Task: estimate the ML-r2SCAN result for crystalline TiAlN2 on amorphous Al2O3 with 4.5 O/nm² between them (remark: a learned potential made the glass).
Answer: work of separation with slabs frozen at the interface geometry 4.66 J/m2